Predictions of a model fitted to DFT for materials that may not exist.

Crystal	Theory	Remark	Result
β-AlGaO₃/β-AlₓIn₁₋ₓGaO₃ (x = 0.75) heterojunction, (2̄01) orientation, at the in-plane lattice constant of β-Al₀.₇₅Ga₁.₂₅O₃	an ML model of a dielectric-dependent hybrid with spin–orbit coupling	this method failed a lab check	conduction-band offset (β-Al₀.₇₅In₀.₂₅GaO₃ minus β-AlGaO₃) -0.37 eV
KₓNa₁₋ₓNbO₃ (x = 0.5)/BaTiO₃ heterojunction, (001) orientation, at the in-plane lattice constant of KNbO₃	an ML model of a dielectric-dependent hybrid with spin–orbit coupling	this method failed a lab check	conduction-band offset (BaTiO₃ minus K₀.₅Na₀.₅NbO₃) 0.39 eV
YInO3/LaScO3 on SrSn0.5Ti0.5O3(001)	an ML model of a dielectric-dependent hybrid with spin–orbit coupling	this method failed a lab check	conduction-band offset (LaScO₃ minus YInO₃) 1.20 eV
LaAlₓLu₁₋ₓO₃ (x = 0.25)/BaSnO₃ heterojunction, (001) orientation, at the in-plane lattice constant of SrTiO₃	an ML model of a dielectric-dependent hybrid with spin–orbit coupling	this method failed a lab check	conduction-band offset (BaSnO₃ minus LaAl₀.₂₅Lu₀.₇₅O₃) -3.83 eV
β-AlGaO₃/β-(AlₓIn₁₋ₓ)₂O₃ (x = 0.75) heterojunction, (010) orientation, at the in-plane lattice constant of β-Al₀.₅Ga₁.₅O₃	an ML model of a dielectric-dependent hybrid with spin–orbit coupling	this method failed a lab check	conduction-band offset (β-Al₁.₅In₀.₅O₃ minus β-AlGaO₃) -0.37 eV
KₓAg₁₋ₓSbO₃ (x = 0.5)/BaₓSr₁₋ₓZrO₃ (x = 0.5) heterojunction, (001) orientation, at the in-plane lattice constant of Ca₀.₅Pb₀.₅HfO₃	an ML model of a dielectric-dependent hybrid with spin–orbit coupling	this method failed a lab check	conduction-band offset (Ba₀.₅Sr₀.₅ZrO₃ minus K₀.₅Ag₀.₅SbO₃) 3.62 eV
β-Ga₂O₃/β-Al₀.₂₅In₀.₅Ga₁.₂₅O₃ heterojunction, (2̄01) orientation, at the in-plane lattice constant of β-Ga₂O₃	an ML model of a dielectric-dependent hybrid with spin–orbit coupling	this method failed a lab check	conduction-band offset (β-Al₀.₂₅In₀.₅Ga₁.₂₅O₃ minus β-Ga₂O₃) -0.04 eV
β-AlInₓGa₁₋ₓO₃ (x = 0.5)/β-AlInₓGa₁₋ₓO₃ (x = 0.25) heterojunction, (010) orientation, at the in-plane lattice constant of β-Ga₂O₃	an ML model of a dielectric-dependent hybrid with spin–orbit coupling	this method failed a lab check	conduction-band offset (β-AlIn₀.₂₅Ga₀.₇₅O₃ minus β-AlIn₀.₅Ga₀.₅O₃) 0.60 eV
AgNbO₃/K₀.₅Ag₀.₅Ta₀.₇₅Sb₀.₂₅O₃ heterojunction, (001) orientation, at the in-plane lattice constant of SrSnO₃	an ML model of a dielectric-dependent hybrid with spin–orbit coupling	this method failed a lab check	conduction-band offset (K₀.₅Ag₀.₅Ta₀.₇₅Sb₀.₂₅O₃ minus AgNbO₃) 0.82 eV
β-In0.5Ga1.5O3/β-AlIn0.25Ga0.75O3 on β-Al0.5Ga1.5O3(−201)	an ML model of a dielectric-dependent hybrid with spin–orbit coupling	this method failed a lab check	conduction-band offset (β-AlIn₀.₂₅Ga₀.₇₅O₃ minus β-In₀.₅Ga₁.₅O₃) 0.83 eV
β-In0.25Ga1.75O3/β-Al1.25Ga0.75O3 on β-Al0.5In0.5GaO3(010)	an ML model of a dielectric-dependent hybrid with spin–orbit coupling	this method failed a lab check	conduction-band offset (β-Al₁.₂₅Ga₀.₇₅O₃ minus β-In₀.₂₅Ga₁.₇₅O₃) 1.36 eV
β-Al₀.₂₅In₀.₂₅Ga₁.₅O₃/β-(AlₓGa₁₋ₓ)₂O₃ (x = 0.375) heterojunction, (010) orientation, at the in-plane lattice constant of β-Ga₂O₃	an ML model of a dielectric-dependent hybrid with spin–orbit coupling	this method failed a lab check	conduction-band offset (β-Al₀.₇₅Ga₁.₂₅O₃ minus β-Al₀.₂₅In₀.₂₅Ga₁.₅O₃) 0.78 eV
β-AlₓIn₁₋ₓGaO₃ (x = 0.5)/β-AlInₓGa₁₋ₓO₃ (x = 0.5) heterojunction, (001) orientation, at the in-plane lattice constant of β-Al₀.₅In₀.₂₅Ga₁.₂₅O₃	an ML model of a dielectric-dependent hybrid with spin–orbit coupling	this method failed a lab check	conduction-band offset (β-AlIn₀.₅Ga₀.₅O₃ minus β-Al₀.₅In₀.₅GaO₃) 0.16 eV
β-Al0.5In0.25Ga1.25O3/β-AlIn0.25Ga0.75O3 on β-Ga2O3(010)	an ML model of a dielectric-dependent hybrid with spin–orbit coupling	this method failed a lab check	conduction-band offset (β-AlIn₀.₂₅Ga₀.₇₅O₃ minus β-Al₀.₅In₀.₂₅Ga₁.₂₅O₃) 0.40 eV
β-Al₀.₂₅In₀.₂₅Ga₁.₅O₃/β-AlGaO₃ heterojunction, (001) orientation, at the in-plane lattice constant of β-Al₀.₇₅Ga₁.₂₅O₃	an ML model of a dielectric-dependent hybrid with spin–orbit coupling	this method failed a lab check	conduction-band offset (β-AlGaO₃ minus β-Al₀.₂₅In₀.₂₅Ga₁.₅O₃) 1.00 eV
NaTa0.5Sb0.5O3/Ca0.5Pb0.5Sn0.5Ti0.5O3 on AgNbO3(001)	an ML model of a dielectric-dependent hybrid with spin–orbit coupling	this method failed a lab check	conduction-band offset (Ca₀.₅Pb₀.₅Sn₀.₅Ti₀.₅O₃ minus NaTa₀.₅Sb₀.₅O₃) -0.13 eV
SrₓCa₁₋ₓSnO₃ (x = 0.5)/YScO₃ heterojunction, (001) orientation, at the in-plane lattice constant of SrTiO₃	an ML model of a dielectric-dependent hybrid with spin–orbit coupling	this method failed a lab check	conduction-band offset (YScO₃ minus Sr₀.₅Ca₀.₅SnO₃) 2.71 eV
SrₓPb₁₋ₓHfO₃ (x = 0.5)/BaSnO₃ heterojunction, (001) orientation, at the in-plane lattice constant of SrZrO₃	an ML model of a dielectric-dependent hybrid with spin–orbit coupling	this method failed a lab check	conduction-band offset (BaSnO₃ minus Sr₀.₅Pb₀.₅HfO₃) -2.41 eV
AgNbO₃/K₀.₅Ag₀.₅Ta₀.₇₅Sb₀.₂₅O₃ heterojunction, (001) orientation, at the in-plane lattice constant of SrTiO₃	an ML model of a dielectric-dependent hybrid with spin–orbit coupling	this method failed a lab check	conduction-band offset (K₀.₅Ag₀.₅Ta₀.₇₅Sb₀.₂₅O₃ minus AgNbO₃) 0.83 eV
LaₓY₁₋ₓLuO₃ (x = 0.5)/SrSnO₃ heterojunction, (001) orientation, at the in-plane lattice constant of AgTaO₃	an ML model of a dielectric-dependent hybrid with spin–orbit coupling	this method failed a lab check	conduction-band offset (SrSnO₃ minus La₀.₅Y₀.₅LuO₃) -3.18 eV
SrHfₓSn₁₋ₓO₃ (x = 0.25)/KTaO₃ heterojunction, (001) orientation, at the in-plane lattice constant of BaSnO₃	an ML model of a dielectric-dependent hybrid with spin–orbit coupling	this method failed a lab check	conduction-band offset (KTaO₃ minus SrHf₀.₂₅Sn₀.₇₅O₃) -0.96 eV
SrSnO₃/KTaO₃ heterojunction, (001) orientation, at the in-plane lattice constant of KTa₀.₅Sb₀.₅O₃	an ML model of a dielectric-dependent hybrid with spin–orbit coupling	this method failed a lab check	conduction-band offset (KTaO₃ minus SrSnO₃) -0.34 eV
LaGaₓSc₁₋ₓO₃ (x = 0.75)/LaScO₃ heterojunction, (001) orientation, at the in-plane lattice constant of K₀.₅Ag₀.₅Nb₀.₇₅Sb₀.₂₅O₃	an ML model of a dielectric-dependent hybrid with spin–orbit coupling	this method failed a lab check	conduction-band offset (LaScO₃ minus LaGa₀.₇₅Sc₀.₂₅O₃) -0.14 eV
β-AlGaO3/β-Ga2O3 on β-In2O3(010)	an ML model of a dielectric-dependent hybrid with spin–orbit coupling	this method failed a lab check	conduction-band offset (β-Ga₂O₃ minus β-AlGaO₃) -0.93 eV
CaₓPb₁₋ₓHfO₃ (x = 0.5)/SrₓCa₁₋ₓSnO₃ (x = 0.5) heterojunction, (001) orientation, at the in-plane lattice constant of Ba₀.₅Ca₀.₅ZrO₃	an ML model of a dielectric-dependent hybrid with spin–orbit coupling	this method failed a lab check	conduction-band offset (Sr₀.₅Ca₀.₅SnO₃ minus Ca₀.₅Pb₀.₅HfO₃) -1.77 eV
β-Al₁.₂₅In₀.₅Ga₀.₂₅O₃/β-Al₀.₂₅In₀.₂₅Ga₁.₅O₃ heterojunction, (2̄01) orientation, at the in-plane lattice constant of β-Al₁.₅Ga₀.₅O₃	an ML model of a dielectric-dependent hybrid with spin–orbit coupling	this method failed a lab check	conduction-band offset (β-Al₀.₂₅In₀.₂₅Ga₁.₅O₃ minus β-Al₁.₂₅In₀.₅Ga₀.₂₅O₃) -0.45 eV
β-Al₁.₅In₀.₂₅Ga₀.₂₅O₃/β-(AlₓGa₁₋ₓ)₂O₃ (x = 0.625) heterojunction, (001) orientation, at the in-plane lattice constant of β-Al₀.₇₅In₀.₂₅GaO₃	an ML model of a dielectric-dependent hybrid with spin–orbit coupling	this method failed a lab check	conduction-band offset (β-Al₁.₂₅Ga₀.₇₅O₃ minus β-Al₁.₅In₀.₂₅Ga₀.₂₅O₃) 0.21 eV
KTaO₃/NaTaO₃ heterojunction, (001) orientation, at the in-plane lattice constant of NdScO₃	an ML model of a dielectric-dependent hybrid with spin–orbit coupling	this method failed a lab check	conduction-band offset (NaTaO₃ minus KTaO₃) 0.30 eV
β-Al₀.₂₅In₀.₂₅Ga₁.₅O₃/β-(InₓGa₁₋ₓ)₂O₃ (x = 0.25) heterojunction, (010) orientation, at the in-plane lattice constant of β-Al₁.₅Ga₀.₅O₃	an ML model of a dielectric-dependent hybrid with spin–orbit coupling	this method failed a lab check	conduction-band offset (β-In₀.₅Ga₁.₅O₃ minus β-Al₀.₂₅In₀.₂₅Ga₁.₅O₃) -0.54 eV
BaTi0.5Ge0.5O3/KTaO3 on Ba0.5Sr0.5Sn0.25Ge0.75O3(001)	an ML model of a dielectric-dependent hybrid with spin–orbit coupling	this method failed a lab check	conduction-band offset (KTaO₃ minus BaTi₀.₅Ge₀.₅O₃) -0.84 eV
Ca0.5Pb0.5Zr0.25Ti0.75O3/SrHfO3 on Ca0.5Pb0.5Zr0.5Hf0.5O3(001)	an ML model of a dielectric-dependent hybrid with spin–orbit coupling	this method failed a lab check	conduction-band offset (SrHfO₃ minus Ca₀.₅Pb₀.₅Zr₀.₂₅Ti₀.₇₅O₃) 2.27 eV
BaₓPb₁₋ₓHfO₃ (x = 0.5)/NaTaₓSb₁₋ₓO₃ (x = 0.5) heterojunction, (001) orientation, at the in-plane lattice constant of KTaO₃	an ML model of a dielectric-dependent hybrid with spin–orbit coupling	this method failed a lab check	conduction-band offset (NaTa₀.₅Sb₀.₅O₃ minus Ba₀.₅Pb₀.₅HfO₃) -0.04 eV